| crystal | space group | case | theory | remark | ε(+/0) − Ev [eV] |
|---|---|---|---|---|---|
| magnesium selenate | No. 62 | nitrogen at the oxygen position | ML-r²SCAN with HSE06 band edges | further charges may be stable | 2.02 |